* BaPdO3 (No. 20): ML-r2SCAN+U shifted to the HSE06 gap n_c(589 nm) 2.81
* Nb3SeBr3Cl4 (No. 156): ML-r2SCAN+rVV10 estimated E_g^dir (with SOC) 0.97 eV
* GdCr2Si2 (No. 139): ML-r²SCAN single-crystal elastic constant C33 198 GPa
* RbKZnGe (P21/m): ML-r²SCAN formation enthalpy with spin-orbit coupling -0.21 eV atom⁻¹
* Ba2Ca10Ge3Sb3As2 (P-1): ML-r2SCAN+rVV10 electron density-of-states effective mass 1.70 m_e
* Mo2PdZn9 (No. 123): ML-r²SCAN E_coh (SOC) 2.53 eV atom⁻¹
* Zr2Co4IrRh (No. 216): ML-r²SCAN ε″ (interband, 1.25 eV) 32.7
* MnH10P4O16 (No. 2): ML-r2SCAN+U+rVV10 energy offset of the next same-spin conduction band 0.95 eV
* Pb (001)/Pt-terminated PtCoO2 (0001) interface: ML-r2SCAN+rVV10 film–substrate separation 2.21 Å
* Gd3Zn2Co8Ge8 (No. 225): ML-r²SCAN theoretical density 8.67 g/cc
* ZrCo4Pt (F-43m): ML-r²SCAN reflectance at the dip 50.6 %
* Sn4O(PO4)2 (P-42m): ML-r²SCAN polaron binding energy for electrons 177 meV